Q: What does ML-r²SCAN+rVV10 with HSE06 band edges give for Fd-3m YNi2(100) on Pna21 CdP2(110) (remark: this method failed a lab check)?
A: The n-type SBH is 0.93 eV.

Q: What does ML-r²SCAN+rVV10 with HSE06 band edges give for orthorhombic YGe (111) on an antifluorite Li₂O (111) substrate (remark: this method failed a lab check)?
A: The n-type SBH is 3.58 eV.

Q: What does ML-r²SCAN+rVV10 with HSE06 band edges give for P-3m1 Zr5Te6(10-10) on Fddd Sc2Te3(001) (remark: this method failed a lab check)?
A: The n-type SBH is 0.14 eV.

Q: What does ML-r²SCAN+rVV10 with HSE06 band edges give for I41md TaAs(001) on Pm-3m Ca3SnO(100) (remark: this method failed a lab check)?
A: The n-type SBH is 0.64 eV.